ML estimates for possibly hypothetical materials (not first-principles results):

formula	symmetry	functional	states at the Fermi level [per eV per atom]
Mn4Co5Si4	P-43m	ML-r²SCAN	0.349
tetragonal Y2In11CoGe6C	P4/mmm, No. 123	ML-r²SCAN	0.334
monoclinic Ba5NiPt	C2/c, No. 15	ML-r²SCAN	0.624
orthorhombic YIn2Ga3Cu	Fdd2, No. 43	ML-r²SCAN	0.322
tetragonal Ba4AlGa2Ni2Pt2N	I4/mmm, No. 139	ML-r²SCAN	0.451
triclinic Sc12In2Sb3RhO3	P1, No. 1	ML-r²SCAN	0.426
Ca2GdO3	P-3m1	ML-r²SCAN	0.188
cubic MgNbPdIr	F-43m, No. 216	ML-r²SCAN	0.471